Surrogate-model predictions for materials that may not exist (not first-principles results):

formula; space group; functional; minimum reflectance of the dip [%]
Sc3NRh4; R-3m, rhombohedral; ML-r2SCAN; 34.0
Zr2ScSr3As6; C2/m, monoclinic; ML-r2SCAN; 25.5
MoEuGe; P6_3/mmc, hexagonal; ML-r2SCAN; 45.4
Mg2Ag3P3; Cmcm, orthorhombic; ML-r2SCAN; 32.5
PtNi4Zn15Ca18; P-43m, cubic; ML-r2SCAN; 51.7
InPtMn; P2/m, monoclinic; ML-r2SCAN; 46.8
Ir4GeSc3; Pm, monoclinic; ML-r2SCAN; 44.4
Sn3Cu4; R-3m, rhombohedral; ML-r2SCAN; 69.4
Ni10V3La4Sb5P9; P-4m2, tetragonal; ML-r2SCAN+rVV10; 43.9
CoGe13Si17P; Pm; ML-r2SCAN; 39.5
Sb4AlSn; C2/m, monoclinic; ML-r2SCAN; 59.1
Sn3Ga2Sc2; C2/m, monoclinic; ML-r2SCAN; 57.7
NiYAsO; P4/nmm, tetragonal; ML-r2SCAN; 22.7
Zn2Rh4Sr3; C2/m, monoclinic; ML-r2SCAN; 46.8
SrTa16AlPd2Au8; C2/m; ML-r2SCAN; 49.6
Ga6NiSr; P4/mmm, tetragonal; ML-r2SCAN; 52.7